Throughout this document, values are a machine-learned model's estimates of what the named functional would produce, not calculations or measurements. Some random noise has been added.

In the case of the Au_i defect at the buried interface of Y-covered Ge(001) (remark: an idealized interface), the bulk-to-interface transfer energy (dopant energy at the best interface site minus that in the semiconductor) from ML-predicted r2SCAN is -3.0 eV.
If you need the binding energy (positive means attraction) for neutral defects for the Ni–F complex (Ni_B–F_As) in cubic boron arsenide, ML-predicted HSE06 gives about 1.8 eV.
Entry for one chlorine atom in an interstitial position trapped by a cluster of four Mg substituted next to a vacancy in Si-I: ML-predicted HSE06 interstitial trapping energy (energy before capture minus energy after, neutral charge states throughout) = 5.6 eV.
Note that the ML-predicted r2SCAN+rVV10 separation energy per unit area (after relaxation, impurity kept on the side that minimizes the energy) for La(111) on Al-terminated Ti₃AlC₂(0001) with boron at an areal density of 4.7 nm^-2 trapped beneath the film (remark: this method has passed no lab check, and failed one on pairs that react) is 2.25 J/m2.
